Estimated by a model fitted to DFT

Calculations on P6/mmm FeSn(0001) deposited on I4/mmm MoSi2(110) with estimated r2SCAN+rVV10 yield an ideal work of separation (W_sep) of 3.78 J/m2. With estimated r2SCAN+rVV10, we obtain for P63/mmc Ti(10-11) deposited on P4/nmm SmSF(001) (remark: this method failed a lab check: work of separation) an ideal work of separation (W_sep) of 2.79 J/m2. Calculations on Pnma GdScO3(100) deposited on Fm-3m AgCl(100) with estimated r2SCAN+rVV10 yield an ideal work of separation (W_sep) of 0.99 J/m2. With estimated r2SCAN+rVV10, we obtain for Pnnm CuSe2(010) deposited on P-3m1 Ti2O(10-10) an ideal work of separation (W_sep) of 4.65 J/m2. Calculations on Pcca BiGaO3(001) on P63/mmc K3P(10-10) with estimated r2SCAN+rVV10 yield an ideal work of separation (W_sep) of 0.68 J/m2. With estimated r2SCAN+rVV10, we obtain for Pnma CsPbBr3(010) deposited on R-3 BiI3(01-12) an ideal work of separation (W_sep) of 0.38 J/m2. With estimated r2SCAN+rVV10, we obtain for P2/c ScNbO4(11-1) deposited on C2/c Y2GeO5(10-1) an ideal work of separation (W_sep) of 1.46 J/m2. With estimated r2SCAN+rVV10, we obtain for Pnma TiSi(210) on P6222 TaGe2(10-10) an ideal work of separation (W_sep) of 2.8 J/m2. Calculations on P4/nmm InBi(102) on P3121 Te(10-10) with estimated r2SCAN+rVV10 (remark: this method failed a lab check: work of separation) yield an ideal work of separation (W_sep) of 0.34 J/m2. With estimated r2SCAN+rVV10, we obtain for Im-3m Ta(100) on Fm-3m Mg2Sn(110) (remark: this method failed a lab check: work of separation) an ideal work of separation (W_sep) of 2.07 J/m2. Calculations on P6222 TaGe2(0001) on I4/mcm W5Si3(110) with estimated r2SCAN+rVV10 yield an ideal work of separation (W_sep) of 3.91 J/m2. Calculations on P4132 Ta3Al2C(100) on Fm-3m Ag(100) with estimated r2SCAN+rVV10 yield an ideal work of separation (W_sep) of 2.56 J/m2. With estimated r2SCAN+rVV10, we obtain for an Ag(001) coating on S-terminated Ti2SC(0001) (remark: this method has passed no lab check, and failed one on pairs that react) a separation work of 1.63 J/m2. With estimated r2SCAN+rVV10, we obtain for Pnnm PtGe2(110) deposited on P4/mmm FeNi(101) an ideal work of separation (W_sep) of 2.73 J/m2. Calculations on Fm-3m Ir(100) deposited on Fm-3m Na2S(111) with estimated r2SCAN+rVV10 (remark: this method failed a lab check: work of separation) yield an ideal work of separation (W_sep) of 0.77 J/m2. Calculations on I4/mcm Zr2Si(101) on Fm-3m ThGe(100) with estimated r2SCAN+rVV10 yield an ideal work of separation (W_sep) of 2.32 J/m2.